Estimates, from a fitted model

Columns: ML-estimated shear modulus G [GPa]; ML-estimated mean atomic volume [Å^3]
BeGeAs2: 55 19.59
Ho2Hg4Pt3O13: 40.9 13.25
Fe0.38Ga1.62O3 (R-3c): 86 10.14
Ba$_3$F$_2$Fe$_2$O$_5$ (I2$_1$3, No. 199): 37.6 15.83
Ga$_2$Ti: 70 15.83
Cu2Ga0.07Ge0.93S3: 29.2 18.67
Te3Al2(IrO4)3: 62 12.25
AsLuO$_{10}$Si$_3$: 53 13.00